Output of a DFT surrogate.

La2SiO5 (lanthanum monosilicate) [No. 136]
functional: ML-DD-r2SCANH with spin-orbit coupling
excess of the least direct gap over the band gap by DD-r2SCANH: 0.03 eV